| crystal | functional | remark | formation energy [eV per atom] |
|---|---|---|---|
| a-Y25.5Sc18.4O36.4N19.6 | ML-r2SCAN+rVV10 | a learned potential made the glass | -3.01 |
| a-Si20.7Al20.3B1.3O25.4N32.3 | ML-r2SCAN+rVV10 | a learned potential made the glass | -1.95 |
| amorphous Ag15Sb14Zn7Se64 | ML-r2SCAN+rVV10 | a learned potential made the glass | -0.12 |
| a-Zn19.2Ge14.7Al7O59.1 | ML-r2SCAN+rVV10 | a learned potential made the glass | -1.94 |
| a-Sn26.4La8.3O65.3 | ML-r2SCAN+rVV10 | a learned potential made the glass | -2.19 |
| a-GeSeS (atomic ratio Ge:Se:S = 62:25:13) | ML-r2SCAN+rVV10 | a learned potential made the glass | -0.03 |
| a-GeSiTeSe (atomic ratio Ge:Si:Te:Se = 16:12:28:44) | ML-r2SCAN+rVV10 | a learned potential made the glass | -0.17 |
| a-Sn18.2Ga10.2Al8O63.6 | ML-r2SCAN+rVV10 | a learned potential made the glass | -2.09 |
| a-Hf16.3Sn14.2Bi3.4O66.1 | ML-r2SCAN+rVV10 | a learned potential made the glass | -2.72 |
| a-Zr17.8Mg9.9Si6.6Ca7O43.9N14.6 | ML-r2SCAN+rVV10 | a learned potential made the glass | -2.84 |
| amorphous Se92Zr8 oxide | ML-r2SCAN+rVV10 | a learned potential made the glass | -1.24 |
| amorphous Fe81Nb13Pb6 oxide | ML-r2SCAN+rVV10 | a learned potential made the glass | -2.17 |
| a-Hf21.7Al7.1B6.8O64.3 | ML-r2SCAN+rVV10 | a learned potential made the glass | -3.43 |
| amorphous B52Ca27Al21 oxide | ML-r2SCAN+rVV10 | a learned potential made the glass | -2.95 |
| amorphous Si72Ir17Ba11 oxynitride with 58% N | ML-r2SCAN+rVV10 | a learned potential made the glass | -1.76 |
| a-Ga22.4Sn6In6Zn5.6O60.1 | ML-r2SCAN+rVV10 | a learned potential made the glass | -1.88 |
| a-TaLaB (atomic ratio Ta:La:B = 19:11:70) | ML-r²SCAN | a learned potential made the glass | -0.30 |
| amorphous Fe57Si20W23 | ML-r²SCAN | a learned potential made the glass | 0.09 |
| amorphous (ZnO)0.43(Ga2O3)0.201(P2O5)0.141(SiO2)0.228 | ML-r2SCAN+rVV10 | a learned potential made the glass | -2.23 |
| amorphous (SiO2)0.87(Ta2O5)0.107(P2O5)0.023 | ML-r2SCAN+rVV10 | a learned potential made the glass | -2.94 |
| amorphous MgSrSi alloy (atomic ratio Mg:Sr:Si = 49:24:27) | ML-r2SCAN+rVV10 | a learned potential made the glass | -0.16 |
| a-GeTeSe (atomic ratio Ge:Te:Se = 58:16:26) | ML-r2SCAN+rVV10 | a learned potential made the glass | 0.00 |
| amorphous ZrCa alloy (atomic ratio Zr:Ca = 74:26) | ML-r²SCAN | a learned potential made the glass | 0.23 |
| a-Ge25.5La4.2Lu4.2In1O65.1 | ML-r2SCAN+rVV10 | a learned potential made the glass | -2.19 |